Formula  Symmetry  Functional  Result
Cl7 Fe2 Fr1  C2  ML-DFT (r2SCAN)  estimated minimum direct band gap 1.9 eV
Mn2GeO4  P4322  ML-hybrid DFT (HSE06)  ferromagnetic stabilization energy relative to the lowest competing magnetic order -62 meV per magnetic atom
Na3 P1  P63/mmc  ML-DFT (r2SCAN)  polaron mass for electrons 0.16 m_e
Ca2 Ge4 Pd1 Rh3  P-4m2  ML-DFT (r2SCAN)  maximum plasma frequency 4.5 eV
ordered Sr0.5Ca0.5MnO3  I-42m  ML-r2SCAN+U  Debye temperature Θ_D based on the mean phonon frequency ⟨ω⟩ 666 K
Ca3MnTe2O9  P-3m1  ML-hybrid DFT (HSE06)  birefringence Δn 0.03
Al2 Ca1 Pd2  P4/nmm  ML-DFT (r2SCAN)  cohesive energy 4.3 eV/atom
La9 Rh15 Sb20 Y6  C222  ML-DFT (r2SCAN)  elastic stiffness C13 68 GPa